{"compound": "Ti2In5 on 3C-SiC(110)", "method": "ML-r2SCAN with HSE06 band edges", "remark": "this method failed a lab check", "hole Schottky barrier [eV]": 1.63}
{"compound": "Ca₂NiAuN", "space_group": "P4/mmm, #123", "method": "ML-r2SCAN", "reflectivity (650 nm) [%]": 49.5}